Approximate values: calculated results with some random noise added.

If you need the migration barrier (in all three dimensions) for Vac<sub>Mg</sub>-mediated Li<sub>Mg</sub> diffusion in rock-salt magnesium monoxide (Fm-3m, cubic, charge state -3) (remark: The guest and the vacancy have formal charges of one sign, so they may repel, and be kept together only by the definition), approximate hybrid DFT (HSE06) gives about 1.4 eV.
System: Hg0.125Cd0.875S/Hg0.6875Cd0.3125S on InP(001); functional: approximate HSE06+SOC; electron barrier from the first layer into the second: about -0.86 eV.
At the approximate hybrid DFT (HSE06) level, the binding energy (positive if they attract) (C_O(0) + C_O(0) → C_O–C_O(0)) for a C-for-O substitution next to a C-for-O substitution in o-hafnium(IV) oxide (Pca2<sub>1</sub>, orthorhombic) (remark: a level of C_O–C_O may be missing) is 4.9 eV.
The table lists the approximate hybrid DFT (HSE06) binding energy (positive if they attract) (between neutral defects) for a Sc-for-Al substitution next to a Zr-for-Al substitution in 2H-aluminium nitride as 0.74 eV.
Using approximate DFT (r2SCAN), we find that the shift of the band offsets (InAs less GaSb) for N in place of Sb at the interface of InAs on GaSb(001) (1.33×10¹⁴ per cm²) is about 0.13 eV.
Q: What is the approximate DFT (r2SCAN) solute-vacancy binding energy (positive if they attract) for Vac<sub>W</sub>-mediated Mg<sub>W</sub> diffusion in bcc wolfram (Im-3m, cubic)? A: about 0.33 eV.
As for La diffusing interstitially in monoclinic hafnium(IV) oxide (P2<sub>1</sub>/c, monoclinic, charge state +3) (remark: In r2SCAN a form with the displaced host atom further from the guest, or the host further rearranged, lies up to 0.1 eV below the lowest compact form), the migration barrier (along [1 1 0]) with approximate hybrid DFT (HSE06) comes out at 1.6 eV.
Next is Mg replacing Al or Ga at the interface of Al<sub>0.25</sub>Ga<sub>0.75</sub>N grown on GaN(0001) (2.85×10¹⁴ cm⁻²), where approximate DFT (r2SCAN) puts the segregation energy (from the interior of GaN) at 0.01 eV.
